These calculated values have been blurred a little, so none is exact

Crystal & Symmetry & System & Theory & Remark & Result \\
\hline
InGaZnO4 & P2/m & N_O-F_i complex, an ordered alloy & approximate HSE06 & N_O–F_i(+1) can rearrange into a lower defect; the host may rearrange around N_O–F_i(+1); N_O–F_i(0) can rearrange into a lower defect; the host may rearrange around N_O–F_i(0); N_O–F_i can rearrange into a lower defect & +1/0 level, VBM-referenced 1.85 eV \\
hexagonal La2O3 & P-3m1 & N_O substitution next to zirconium on the lanthanum site & approximate HSE06 & the host may rearrange around N_O–Zr_La(+5); N_O–Zr_La(+5) may not be converged & location of ε(+5/+3) above the valence band edge 1.5 eV \\
2H-WSe2 & - & W vacancy beside a Re atom occupying a W site & approximate HSE06 & the donor level of Re_W is probably too deep & binding energy (positive if they attract) (between neutral defects) 1.29 eV \\
low quartz (SiO2) & - & Ge on Si's site next to a vacancy of O & approximate HSE06 & Ge_Si–v_O(+2) may not be converged & fixed-charge binding energy (q = +2) 0.08 eV \\
HfO2 & Pca21 & Ti-on-Hf substitution immediately neighbouring a single Sc atom replacing Hf & approximate HSE06 & - & fixed-charge binding energy (q = -3) -0.45 eV \\
Si-I & - & P in place of one Si atom next to the Si vacancy & approximate HSE06 & - & binding energy for P_Si(+1) + v_Si(0) → P_Si–v_Si(+1) 0.87 eV \\
monoclinic ZrO2 & - & single F interstitial and Ti on the Zr sublattice on neighbouring sites & approximate HSE06 & Ti_Zr–F_i(+1) can rearrange into a lower defect; Ti_Zr–F_i(+1) is lower with its parts further apart; the host may rearrange around Ti_Zr–F_i(+1); a lower state of Ti_Zr–F_i(+1) may be missing; the host may rearrange around Ti_Zr–F_i(0); Ti_Zr–F_i can rearrange into a lower defect & energy of the +1/0 transition below the conduction band bottom 4.66 eV \\
wurtzite AlN & P63mc & Ge on the Al site paired with the N vacancy & approximate HSE06 & Ge_Al–v_N(-4) may not be converged & energy gain upon Ge_Al(-1) + v_N(-2) + e⁻ → Ge_Al–v_N(-4) 3.24 eV \\
tetragonal SrTiO3 & I4/mcm & complex of Na on the Sr sublattice and a single Na atom replacing Sr at nearest-neighbour separation & approximate HSE06 & sensitive to the host's soft mode; the perfect host can distort, which the reference lacks; the host may rearrange around Na_Sr–Na_Sr(0) & ε(0/-2) referenced to the valence band edge 1.12 eV \\
Cu & - & H_int, fcc & approximate r2SCAN & - & rate-limiting migration barrier (in all three dimensions) 0.23 eV \\
TiSi2 & - & F on interstitial sites, C54 & approximate r2SCAN & - & migration barrier (along [3 0 -1]) 0.12 eV \\
zinc-blende CdTe & F-43m & Te vacancy next to a vacancy on the Te site & approximate HSE06 & - & transition level below conduction band (+2/0) -0.13 eV \\
TiO2 & I41/amd & Na migration by the interstitial mechanism, anatase, charge +1 & approximate r2SCAN & - & migration barrier (in all three dimensions) 0.52 eV \\
hafnon (HfSiO4) & - & N_O-Ti_Hf pair & approximate HSE06 & - & position of the -2/-3 level above the VBM 6.73 eV \\
wurtzite BeO & - & nearest-neighbour configuration of interstitial H and B at a site normally held by Be & approximate HSE06 & - & transition level above valence band (0/-2) 7.91 eV \\
β-Si3N4 & P63/m & vacant N site in the first coordination shell of the Si vacancy & approximate HSE06 & v_N–v_Si(-4) may not be converged; at or just beyond a band edge in HSE06 & transition level for -3/-4 relative to the VBM 6.1 eV \\
BAs & F-43m & migration of interstitial Mo, zinc-blende, charge +1, unpaired electrons: 1 & approximate HSE06 & If the spin changes on the way, to 3 unpaired electrons, the barrier in r2SCAN could be as low as 3.10 eV; If the spin changes on the way, to 3 unpaired electrons, the barrier in HSE06 could be as low as 3.05 eV & migration enthalpy (in all three dimensions) 3.19 eV \\
hexagonal GaN & - & vacant Ga site and substitutional Ge on the Ga site on neighbouring sites & approximate HSE06 & - & binding energy, neutral complex from neutral partners 3.15 eV \\
C & - & S(C) diffusing via V(C) in charge state 0, diamond-cubic & approximate r2SCAN & The program warned of excitonic_instability at the lowest form or on the highest hop, so an electronic state may not be the lowest & migration barrier (in all three dimensions) 7.94 eV \\
4H-SiC & - & Si_C-Si_C pair & approximate HSE06 & - & thermodynamic +1/0 level above the valence band 1.8 eV \\
rock-salt MgO & - & F_O substitutional defect directly beside the Ga_Mg substitutional defect & approximate HSE06 & - & binding energy of the pair in charge state +2 -1.02 eV \\
zinc-blende InP & F-43m & P on In's site next to P on In's site & approximate HSE06 & - & ε(0/-2) above the valence band maximum 1.12 eV \\
LaAlO3 & - & diffusing W interstitials in the +2 charge state, rhombohedral, unpaired electrons: 2 & approximate r2SCAN & If the spin changes on the way, to 0 unpaired electrons, the barrier in r2SCAN could be as low as 1.05 eV, or lower if opposite spins part; If the spin changes on the way, to 0 unpaired electrons, the barrier in HSE06 could be as low as 1.02 eV, or lower if opposite spins part & migration enthalpy (along [1 2 -1]) 1.07 eV \\
GeO2 & P42/mnm & interstitial Pd atom, q = 0, rutile & approximate r2SCAN & - & diffusion barrier (along [0 0 1]) 0.05 eV \\